Estimated by a model fitted to DFT

tetragonal BiOCl(001) with a hexagonal PtSn(10-10) overlayer; ML-estimated r2SCAN+rVV10 (remark: this method failed a lab check: work of separation); work of separation: 0.3 J/m²
P6/mmm ZrB2(11-20) on C2/c SrAl4O7(110); ML-estimated r2SCAN+rVV10 (remark: this method failed a lab check: work of separation); work of separation: 2.6 J/m²
P63/mmc Ti(0001) on Pm-3m NbO(110); ML-estimated r2SCAN+rVV10; work of separation: 3.3 J/m²
orthorhombic CaTi2O4(001) with a TiSi2(010) (Cmcm) overlayer; ML-estimated r2SCAN+rVV10; work of separation: 2 J/m²
hexagonal MgTe(10-10) with an orthorhombic ScGe(010) overlayer; ML-estimated r2SCAN+rVV10 (remark: this method failed a lab check: work of separation); work of separation: 0.8 J/m²
P63/mmc Mg(0001) on Fd-3m PrPt2(110); ML-estimated r2SCAN+rVV10; work of separation: 2.5 J/m²
tetragonal SrO2(001) with a cubic Mo(100) overlayer; ML-estimated r2SCAN+rVV10 (remark: this method failed a lab check: work of separation); work of separation: 4.9 J/m²
orthorhombic LaOS(110) with an orthorhombic W2C(101) overlayer; ML-estimated r2SCAN+rVV10 (remark: this method failed a lab check: work of separation); work of separation: 2.9 J/m²
rhombohedral MoB2(10-11) with an orthorhombic VB(001) overlayer; ML-estimated r2SCAN+rVV10; work of separation: 5 J/m²
cubic SrSe(100) with a rhombohedral LaCuO2(01-12) overlayer; ML-estimated r2SCAN+rVV10; work of separation: 0.6 J/m²
rhombohedral RbSmS2(10-14) with a hexagonal Sc5Ge3(10-11) overlayer; ML-estimated r2SCAN+rVV10 (remark: this method failed a lab check: work of separation); work of separation: 1.3 J/m²
orthorhombic YGe(001) with a tetragonal TiAl(110) overlayer; ML-estimated r2SCAN+rVV10; work of separation: 2.1 J/m²
Fd-3m C(111) on F-43m GaP(111)B; ML-estimated r2SCAN+rVV10; work of separation: 3.8 J/m²
tetragonal ZnP2(001) with a hexagonal Be(10-10) overlayer; ML-estimated r2SCAN+rVV10 (remark: this method failed a lab check: work of separation); work of separation: 1.3 J/m²
cubic Li(110) with a trigonal Ti2O(0001) overlayer; ML-estimated r2SCAN+rVV10; work of separation: 2.9 J/m²
cubic Na(100) with a rhombohedral HgIn(11-20) overlayer; ML-estimated r2SCAN+rVV10; work of separation: 1.2 J/m²
F-43m InAs(110) on F-43m TiPtGe(110); ML-estimated r2SCAN+rVV10; work of separation: 2.4 J/m²
cubic BN(100) with an orthorhombic HfSi(110) overlayer; ML-estimated r2SCAN+rVV10 (remark: this method failed a lab check: work of separation); work of separation: 2.5 J/m²
tetragonal CdAs2(100) with a cubic HfIr3(111) overlayer; ML-estimated r2SCAN+rVV10 (remark: this method failed a lab check: work of separation); work of separation: 2.3 J/m²
tetragonal Y2BiO2(001) with a cubic ThP(100) overlayer; ML-estimated r2SCAN+rVV10; work of separation: 1.5 J/m²
trigonal SrMg2Bi2(0001) with a rhombohedral Y2C(0001) overlayer; ML-estimated r2SCAN+rVV10 (remark: this method failed a lab check: work of separation); work of separation: 1.3 J/m²
Pnnm CuSe2(010) on C2/c Ta6S(001); ML-estimated r2SCAN+rVV10; work of separation: 4.2 J/m²
tetragonal K2PtCl4(001) with an orthorhombic TiP2S6(110) overlayer; ML-estimated r2SCAN+rVV10; work of separation: 0.2 J/m²
tetragonal InGaSb2(112) [zincblende (110)] with a cubic Ra(110) overlayer; ML-estimated r2SCAN+rVV10 (remark: this method failed a lab check: work of separation); work of separation: 1.2 J/m²